Predictions of a model fitted to DFT

ML-r²SCAN run on PbGeV2O8 (space group C2/m) finished: hole eff. mass = 2.0 m₀
ML-r²SCAN run on Ba2CuZn4Si3 (space group P-4m2) finished: ωp = 3.6 eV
ML-r²SCAN run on cubic Mg₂PdZr (space group F-43m) finished: shear modulus G = 42 GPa
ML-r²SCAN+U run on (0001)-oriented rhombohedral O₈P₂RuTl surface (space group R-3) finished: ionization energy = 6.5 eV